These calculated values have been blurred a little, so none is exact.

The short answer is that the approximate DFT-HSE06 (+/2+) defect level above the top of the valence band for a native oxygen interstitial neighboring a silicon atom occupying an aluminum lattice site in corundum (aluminium oxide) is 0.8 eV.
The (-/0) defect level above the top of the valence band obtained with approximate DFT-r2SCAN for a substitutional tin atom neighboring a substitutional magnesium atom in C (carbon) (#227) is about 3.9 eV.
Modelling a nitrogen atom occupying an oxygen lattice site neighboring a calcium atom occupying an aluminum lattice site in alpha-aluminium oxide (#167) (remark: Ca_Al–N_O(+5) may not be converged; Ca_Al–N_O(+4) can rearrange into a lower defect; Ca_Al–N_O(+4) may not be converged; the host may rearrange around Ca_Al–N_O(+4)) with approximate PBE0, one finds that the (4+/5+) defect level above the top of the valence band is 0.74 eV.
With the approximate PBE0 functional, the (3-/2-) defect level above the top of the valence band for a titanium atom occupying a hafnium lattice site neighboring an indium atom occupying a hafnium lattice site in monoclinic hafnium dioxide (#14) works out to about 5.84 eV.
Turning to interstitial hydrogen neighboring a boron atom occupying a silicon lattice site in beta-trisilicon tetranitride, the approximate DFT-r2SCAN (2-/0) defect level above the top of the valence band amounts to 3.55 eV.
Based on approximate PBE0, the (3-/-) defect level above the top of the valence band for Sc on Hf's site next to Sn on Hf's site in monoclinic HfO2 (P21/c) is estimated at about 5.1 eV.
Based on approximate DFT-r2SCAN, the (+/2+) defect level above the top of the valence band for a zirconium atom occupying an indium lattice site neighboring a zinc atom occupying an indium lattice site in cubic indium sesquioxide is estimated at -0.5 eV.
What does approximate PBE0 give for the (0/+) defect level above the top of the valence band of a missing calcium atom neighboring a lanthanum atom occupying a calcium lattice site in alpha-calcium difluoride (remark: the host may rearrange around La_Ca–v_Ca(+1))? about 1.28 eV.
Evaluating the (-/+) defect level above the top of the valence band for an yttrium atom occupying a hafnium lattice site neighboring a sulfur atom occupying an oxygen lattice site in monoclinic hafnium dioxide (#14) (remark: a level of S_O–Y_Hf may be missing) with approximate DFT-HSE06 gives 1.96 eV.
The (-/0) defect level above the top of the valence band obtained with approximate DFT-HSE06 for a lithium atom occupying a zinc lattice site neighboring a copper atom occupying a zinc lattice site in ZnO (zinc monoxide) is 0.25 eV.
What does approximate PBE0 give for the (2-/-) defect level above the top of the valence band of a tungsten atom occupying a hafnium lattice site neighboring an aluminum atom occupying a hafnium lattice site in ordered Hf0.5Zr0.5O2 (#7, long-range-ordered alloy)? 5.24 eV.
For a titanium atom occupying a magnesium lattice site neighboring a scandium atom occupying a magnesium lattice site in MgO (magnesium monoxide), the (+/2+) defect level above the top of the valence band expected from approximate PBE0 is 4.7 eV.
The approximate DFT-r2SCAN prediction for the (-/0) defect level above the top of the valence band of carbon on the silicon site neighboring a boron atom occupying a silicon lattice site in 4H-carborundum is about 0.69 eV.
Going by approximate DFT-HSE06, the (2-/0) defect level above the top of the valence band for a boron atom occupying an aluminum lattice site neighboring a boron atom occupying an aluminum lattice site in AlN (aluminium nitride) (remark: some electrons of B_Al–B_Al(-2) may be the host's own) should be 5.08 eV.
For a missing oxygen atom neighboring a tin atom occupying a gallium lattice site in monoclinic gallia (remark: at or just beyond a band edge in HSE06), approximate PBE0 gives the (-/+) defect level above the top of the valence band as about 4.40 eV.
The entry for a missing lanthanum atom neighboring a fluorine atom occupying an oxygen lattice site in A-lanthanum(III) oxide (remark: F_O–v_La can rearrange into a lower defect) records the approximate PBE0 (4-/3-) defect level above the top of the valence band as 5.9 eV.
